Estimated by a model fitted to DFT

When the HfH2(101) [I4/mmm]/Sr2Nb5O9(001) [P4/mmm] interface is calculated with surrogate r2SCAN+rVV10, the ideal work of separation is 1.55 J m⁻².

We ran surrogate r2SCAN+rVV10 on the CdGeAs2(110) [I-42d]/UO3(110) [Pm-3m] interface and found that its ideal work of separation is 1.04 J m⁻².

When Cmc21 MoP2(010) on Pnma TiB(001) is calculated with surrogate r2SCAN+rVV10, the ideal work of separation is 2.88 J m⁻².

We ran surrogate r2SCAN+rVV10 on the Nb3Te(110) [Pm-3n]/CaTe(100) [Fm-3m] interface (remark: this method failed a lab check: work of separation) and found that its ideal work of separation is 1.45 J m⁻².

We ran surrogate r2SCAN+rVV10 on the NbRh3(111) [Pm-3m]/MoO2(100) [P21/c] interface and found that its ideal work of separation is 2.74 J m⁻².

When Pm-3m AuZn(100) on P-3m1 SrMg2N2(10-11) is calculated with surrogate r2SCAN+rVV10 (remark: this method failed a lab check: work of separation), the ideal work of separation is 1.37 J m⁻².

When P63/mmc Os(0001) on Pm-3m SmRh(100) is calculated with surrogate r2SCAN+rVV10, the ideal work of separation is 4.45 J m⁻².

When the TaAs(103) [I41md]/WN(10-10) [P-6m2] interface is calculated with surrogate r2SCAN+rVV10, the ideal work of separation is 1.03 J m⁻².

We ran surrogate r2SCAN+rVV10 on I4/m Ti5Se4(100) on P6/mmm LaZn5(11-21) and found that its ideal work of separation is 1.19 J m⁻².

When the Mo3Si(111) [Pm-3n]/W2C(101) [Pbcn] interface is calculated with surrogate r2SCAN+rVV10, the ideal work of separation is 5.32 J m⁻².

When I-43d Y2C3(100) on P-6m2 NbN(10-12) is calculated with surrogate r2SCAN+rVV10, the ideal work of separation is 3.54 J m⁻².

We ran surrogate r2SCAN+rVV10 on the In(101) [I4/mmm]/MoGe2(100) [Pnma] interface and found that its ideal work of separation is 1.82 J m⁻².

We ran surrogate r2SCAN+rVV10 on the ScPt3(110) [Pm-3m]/NbN(10-10) [P-6m2] interface and found that its ideal work of separation is 2.82 J m⁻².

We ran surrogate r2SCAN+rVV10 on the Mo3B2(110) [P4/mbm]/Cu(110) [Fm-3m] interface and found that its ideal work of separation is 3.97 J m⁻².

We ran surrogate r2SCAN+rVV10 on the Zr2Ni(110) [I4/mcm]/YPt2(111) [Fd-3m] interface and found that its ideal work of separation is 4.41 J m⁻².

When the Cr2AlC(0001) [P63/mmc]/MgIn2S4(100) [Fd-3m] interface is calculated with surrogate r2SCAN+rVV10 (remark: this method failed a lab check: work of separation), the ideal work of separation is 2.61 J m⁻².

We ran surrogate r2SCAN+rVV10 on Cmcm Hf3AlN(001) on F-43m BAs(110) (remark: this method failed a lab check: work of separation) and found that its ideal work of separation is 2.36 J m⁻².

We ran surrogate r2SCAN+rVV10 on the TaB(010) [Cmcm]/NbN(10-10) [P-6m2] interface and found that its ideal work of separation is 4.14 J m⁻².

We ran surrogate r2SCAN+rVV10 on P-3m1 Rb2PtC2(10-10) on Pbcn BiVO4(010) and found that its ideal work of separation is 0.6 J m⁻².

When Pa-3 CuS2(100) on Pa-3 PtP2(100) is calculated with surrogate r2SCAN+rVV10 (remark: this method failed a lab check: work of separation), the ideal work of separation is 1.25 J m⁻².

We ran surrogate r2SCAN+rVV10 on the KBr(110) [Fm-3m]/ZrGeTe4(010) [Cmc21] interface and found that its ideal work of separation is 0.19 J m⁻².

We ran surrogate r2SCAN+rVV10 on the CuRhO2(10-14) [R-3m]/KBr(110) [Fm-3m] interface and found that its ideal work of separation is 0.52 J m⁻².

We ran surrogate r2SCAN+rVV10 on the TiGa3(001) [I4/mmm]/Fe3O4(100) [Fd-3m] interface and found that its ideal work of separation is 2.29 J m⁻².

When the NbRh3(100) [Pm-3m]/TiTc(100) [Pm-3m] interface is calculated with surrogate r2SCAN+rVV10, the ideal work of separation is 4.97 J m⁻².